Estimates, from a fitted model

ML-estimated formation enthalpy [eV/atom]:
MgSnO₃ (magnesium metastannate) | -2.44
LiGe₃ | -0.12
KLiMnTe₂ | -0.98
MnAg₂SnS₄ (I-42m) | -0.52
Er₄AgPt | -0.64
RbCuS | -0.88
CaIr2O4 | -1.52
MgEr₂ | -0.09
TmNbO₄ (thulium niobate) | -3.46
B₂Sn₂O₇ | -2.25
YSiAl₃ | -0.42
VZn | -0.06
Cs4Yb2Te5 | -1.45
Sr₂Li₁₁Sb₅ | -0.82
CoAg₄ | 0.17
NNi | 0.13
TiTeO4 | -2.21
Gd₂Sn₂S₇ | -1.35
Zn₀.₉₈In₀.₀₂S | -1.04
Nb₂Co | -0.13
K₈FeAu₂O₄F₈ | -2.14
Br₃Rh | -0.59
HoGdCo₂InAu | -0.50
As₀.₁Si₀.₉ | -0.06